Estimated by a model fitted to DFT

1. C2/m magnesium metavanadate (001) grown on Cmce potassium peroxide (110): estimated r2SCAN+rVV10 ideal work of separation (W_sep) 1.1 J m⁻²
2. Pm-3m VIr3(110) on Immm Nb3B4(001): estimated r2SCAN+rVV10 ideal work of separation (W_sep) 5.08 J m⁻²